Estimated by a model fitted to DFT

* 4H-SiC in P63mc, sulfur atom occupying a carbon site paired with zinc in place of one carbon atom: ML-predicted HSE06 charge-neutral pair binding energy 4.28 eV
* wurtzite GaN, complex of substitutional O on the N site and substitutional W on the Ga site at nearest-neighbour separation: estimated HSE06 reaction energy gain for O_N(+1) + W_Ga(+3) → O_N–W_Ga(+4) -2.09 eV
* rutile GeO2 in P42/mnm, complex of F occupying one O site and a single Ta atom replacing Ge at nearest-neighbour separation: surrogate HSE06 binding energy for E_F pinned at mid-gap -0.44 eV
* bixbyite In2O3 in Ia-3, O vacancy paired with a Cu interstitial: ML-predicted HSE06 energy released by the reaction v_O(+2) + Cu_i(+1) → v_O–Cu_i(+3) -0.33 eV
* bulk 2H-MoS2, substitutional Mn on the Mo site with the As-on-S substitution as its nearest neighbour: estimated HSE06 neutral binding energy 0.75 eV
* InGaZnO4 in P2/m, Ga_In-Mn_Zn pair, an ordered alloy: ML-estimated HSE06 binding energy (positive if they attract) (Ga_In(0) + Mn_Zn(+2) → Ga_In–Mn_Zn(+2)) 0.06 eV
* CuAu-I ordered InGaAs2 in P-4m2, Sn on Ga's site next to interstitial H, an ordered alloy: ML-HSE06 binding energy for all-neutral constituents -0.02 eV
* monoclinic HfO2 in P21/c, Fe_Hf-Si_Hf complex: ML-predicted HSE06 binding energy for Fe_Hf(-2) + Si_Hf(0) → Fe_Hf–Si_Hf(-2) 0.47 eV